Estimates, from a fitted model

Columns: ML-estimated band-gap energy [eV]; ML-estimated highest phonon frequency [cm⁻¹]; ML-estimated thermal conductivity k [W m⁻¹ K⁻¹]; ML-estimated bulk modulus [GPa]
Mg0.04Zn0.96Se 2.73, 259, 8, 63
TaInTe2O8 (No. 29) 3.83, 889, 1.4, 58
SnS0.3O1.7 2.85, 703, 11, 122
SeBiO3 3.26, 740, 1.2, 56
In6GaAs3P4 1.08, 340, 6.7, 66
RbP0.97As0.03Se2 1.97, 443, 0.8, 15.0
SrMg2GaN3 2.66, 676, 3.7, 107
Na0.4Li0.1GeS4Pb1.75 2.06, 442, 0.61, 32.7